These calculated values have been blurred a little, so none is exact

{"formula": "3C-SiC", "sg": "F-43m", "case": "nearest-neighbor pair of the Si vacancy and B at a C site", "xc": "approximate HSE06", "remark": "B_C–v_Si(0) can rearrange into a lower defect; B_C–v_Si(-1) can rearrange into a lower defect", "0/-1 thermodynamic level (from VBM) [eV]": 1.17}
{"formula": "wurtzite GaN", "case": "single Zn atom replacing Ga and the Mg-on-Ga substitution side by side", "xc": "approximate HSE06", "thermodynamic charge transition level (-1/-2) from the valence band [eV]": 0.81}
{"formula": "diamond cubic Si", "sg": "Fd-3m", "case": "Te-on-Si substitution next to a single Se atom replacing Si", "xc": "approximate HSE06", "E(+1/0) − E_VBM [eV]": 1.25}
{"formula": "bixbyite In2O3", "sg": "Ia-3", "case": "first-neighbour pair formed by the In monovacancy and the H interstitial", "xc": "approximate HSE06", "remark": "the host may rearrange around v_In–H_i(+1)", "+1/-2 charge-state transition energy above the VBM [eV]": 2.29}
{"formula": "diamond-cubic Ge", "sg": "Fd-3m", "case": "nearest-neighbor pair of an In_Ge substitution and an Al atom occupying a Ge site", "xc": "approximate HSE06", "energy of the 0/-1 transition above the valence band top [eV]": -0.14}
{"formula": "HfZrO4", "sg": "Pc", "case": "La on Zr's site next to a vacancy of O, an ordered alloy", "xc": "approximate HSE06", "transition level above valence band (+2/+1) [eV]": 0.63}
{"formula": "β-Si3N4", "case": "V_Si vacancy", "xc": "approximate HSE06", "remark": "v_Si can rearrange into a lower defect", "transition level for 0/-1 relative to the VBM [eV]": 0.79}
{"formula": "quartz-type GeO2", "case": "N on the O site beside substitutional Hf on the Ge sublattice", "xc": "approximate HSE06", "remark": "the host may rearrange around Hf_Ge–N_O(+2)", "ε(+2/+1) − E_V [eV]": 1.59}